formula & space group & case & functional & remark & result \\
\hline
amorphous Ir77Ca23 oxynitride with 6% N & - & - & ML-DFT (r2SCAN) & a learned potential made the glass & total dielectric constant (electronic + ionic) 14.7 \\
AlNb$_{3}$O$_{6}$ (aluminum niobium oxide) & #148 & - & ML-r²SCAN+U+rVV10 & - & bulk modulus B 184 GPa \\
Pt11Te13 & P3m1 & - & ML-DFT (r2SCAN) & - & E$_{f}$ -0.34 eV/atom \\
In0.25Ga0.75N/In0.3125Al0.1875Ga0.5N on Cd0.1875Zn0.8125O(0001) & - & - & ML-HSE06 with spin–orbit coupling & this method failed a lab check & conduction-band offset (In$_{0.3125}$Al$_{0.1875}$Ga$_{0.5}$N minus In$_{0.25}$Ga$_{0.75}$N) 0.07 eV \\
GaSb7(AsO4)8 & P2/m & - & ML-G0W0 with spin-orbit coupling & - & predicted band gap 4.48 eV \\
GaZnON & #29 & Mn-for-Zn substitution (MnZn) & ML-r²SCAN with HSE06 band edges & further charges may be stable & (0/+1) defect level above the top of the valence band 1.27 eV \\
HfNi$_{2}$Ga on top of silicon(110) & - & - & ML-r²SCAN with HSE06 band edges & this method failed a lab check & barrier height Φ$_{Bn}$ 0.43 eV \\
(O2)HfF5 & Cmmm & - & ML-hybrid DFT (HSE06) & - & clamped-ion dielectric permittivity ε(∞) 3.50 \\